Calculated results with some random noise added

When one Ta atom in place of a host Hf atom adjacent to C substituting for O in HfO2 (Pca21) is calculated with approximate HSE06, the energy lowering upon pairing, C_O(-2) + Ta_Hf(+1) → C_O–Ta_Hf(-1) is 1.33 eV.
When a H atom at an interstitial site beside an extra, interstitial C atom in 4H-SiC is calculated with approximate HSE06, the neutral complex dissociation energy is 3.29 eV.